Properties predicted by machine learning for possibly hypothetical materials:

ML-HSE06 predicts that a S antisite on the Se site (SSe) in rhombohedral W₆MoSe₆S₈ [R3, rhombohedral] (remark: further charges may be stable) has a (0/1+) level relative to the valence band maximum of 0.01 eV.